ML estimates (not simulated directly).

Calculations on an aluminum substitutional on zirconium in orthorhombic perovskite lead zirconium oxide (Pbam) (at the chemical potential limit most favorable to the defect) with ML-r²SCAN with HSE06 band edges (remark: further charges may be stable) yield a formation energy (E_F = E_g/2) of 0.25 eV.
Calculations on a CuAu (101)/titanium monoboride (210) stack with ML-r²SCAN+rVV10 (remark: this method failed a lab check) yield an interfacial cleavage energy of 3.23 J m-2.
With ML-r²SCAN+rVV10, we obtain for a calcium (111)/scandium oxide (110) stack (remark: this method failed a lab check) an interfacial cleavage energy of 1.18 J m-2.
With ML-r²SCAN, we obtain for the (211) surface of Sm2Sn2O7 (Fd-3m) (remark: 4f levels left out) a VBM depth below vacuum of 5.09 eV.
With ML-r²SCAN+rVV10, we obtain for amorphous W86Al11As3 oxide (remark: a learned potential made the glass) a Young's modulus (Y) of 38.2 GPa.
Calculations on lanthanum arsenate (Pnma) with ML-r²SCAN yield a predicted band gap of 5.08 eV.
Calculations on CdMgTeSe (I2₁2₁2₁) (T = 300 K) with ML-r²SCAN+rVV10 yield an isotopically pure κ_ph of 4.2 W m-1 K-1.
With ML-DD-RSH-CAM, we obtain for a lanthanum substitutional on uranium in UTb₆O₁₂ (Amm2) (remark: further charges may be stable; 4f levels left out) a transition level ε(-/0) measured from the VBM of 1.86 eV.
With ML-r²SCAN+rVV10, we obtain for bilayer PdBr2 (remark: this method failed a lab check) a reversible work of separation per unit interface area of 0.262 J m-2.
Calculations on tin disulfide monolayer contacted by aluminum (110) with ML-r²SCAN+rVV10 yield a work of adhesion W_adh for rigid separation of 7.56 J m-2.
With ML-GW (G0W0 from r²SCAN), we obtain for Ac3ScO6 (R-3) a predicted band gap of 5.43 eV.
With ML-r²SCAN+rVV10, we obtain for Pb₄SeBr₆ (Imm2) an effective mass of holes of 1.65 m_0.
With ML-HSE06, we obtain for BaNaCaF6 (P21) an electronic dielectric constant of 2.41.
With ML-r²SCAN+rVV10, we obtain for BaSiN₂ (010) covered by bismuth scandate (010) (remark: this method failed a lab check) a work of separation (WoS) of 0.85 J m-2.
With ML-r²SCAN, we obtain for SnCdZnLi₂S₅ (I4̄) a compression modulus of 44.3 GPa.
With an ML model of a learned potential, we obtain for amorphous La44Si30Ta26 oxide a density ρ of 5.71 g/cm³.